Estimated by a model fitted to DFT

| compound | theory | remark | work of separation [J m⁻²] |
|---|---|---|---|
| SnS(100) [Pnma]/VS4(11-1) [C2/c] interface | estimated r2SCAN+rVV10 | - | 0.3 |
| TaB(010) [Cmcm]/RbHoO2(10-14) [R-3m] interface | estimated r2SCAN+rVV10 | this method failed a lab check: work of separation | 1.9 |
| Al(001)/Ti-terminated Ti2SC(0001) interface | estimated r2SCAN+rVV10 | this method has passed no lab check, and failed one on pairs that react | 3.9 |
| I-42m Cu2CdSnS4(001) on Amm2 BaTiO3(010) | estimated r2SCAN+rVV10 | - | 0.6 |
| BaNb4O6(100) [P4/mmm]/SrSnO3(010) [Pnma] interface | estimated r2SCAN+rVV10 | this method failed a lab check: work of separation | 2.7 |
| LaSb(100) [Fm-3m]/LaPd3(100) [Pm-3m] interface | estimated r2SCAN+rVV10 | - | 2.3 |
| YN(100) [Fm-3m]/ZnSb2O6(100) [P42/mnm] interface | estimated r2SCAN+rVV10 | - | 1.7 |
| Ho(10-10) [P63/mmc]/HfSi2(001) [Cmcm] interface | estimated r2SCAN+rVV10 | - | 3.1 |
| Ta2GaC(0001) [P63/mmc]/ZrNi3(10-10) [P63/mmc] interface | estimated r2SCAN+rVV10 | - | 5.4 |
| CuAu3(100) [Pm-3m]/Ba5Sb4(100) [Cmce] interface | estimated r2SCAN+rVV10 | this method failed a lab check: work of separation | 2 |
| NbIr(110) [P4/mmm]/ScAl3(110) [Pm-3m] interface | estimated r2SCAN+rVV10 | - | 4.1 |
| P-3m1 Ta2C(01-11) on Pnma YCuS2(100) | estimated r2SCAN+rVV10 | this method failed a lab check: work of separation | 1.5 |
| Nb5Te4(100) [I4/m]/ZnGeN2(010) [Pna21] interface | estimated r2SCAN+rVV10 | this method failed a lab check: work of separation | 0.4 |
| Co2MnSi(110) [Fm-3m]/CuGaSe2(110) [I-42d] interface | estimated r2SCAN+rVV10 | this method failed a lab check: work of separation | 1.8 |
| TiC(100) [Fm-3m]/Hf(10-11) [P63/mmc] interface | estimated r2SCAN+rVV10 | - | 3.8 |
| Fddd TiGe2(111) on Fm-3m Co(100) | estimated r2SCAN+rVV10 | - | 3.5 |
| Im-3m W(110) on Fm-3m Rb2PtCl6(100) | estimated r2SCAN+rVV10 | this method failed a lab check: work of separation | 0.5 |
| P-3m1 CaCd2Sb2(0001) on Fm-3m LiI(111) | estimated r2SCAN+rVV10 | - | 0.4 |
| SrHfO3(001) [Pnma]/SrZrO3(001) [Pnma] interface | estimated r2SCAN+rVV10 | - | 3.4 |
| P4/nmm LaCuOS(102) on Cmc21 Ca3Ti2O7(100) | estimated r2SCAN+rVV10 | - | 1.2 |
| RbSmO2(0001) [R-3m]/SrIn2P2(0001) [P63/mmc] interface | estimated r2SCAN+rVV10 | - | 0.5 |
| TiSi2(010) [Cmcm]/Sc4C3(110) [I-43d] interface | estimated r2SCAN+rVV10 | this method failed a lab check: work of separation | 2.3 |
| R-3m MoB2(01-12) on P63mc CdSe(11-20) | estimated r2SCAN+rVV10 | this method failed a lab check: work of separation | 1.4 |
| Pnma LaAsTe(001) on P21/m TiS3(001) | estimated r2SCAN+rVV10 | - | 0.5 |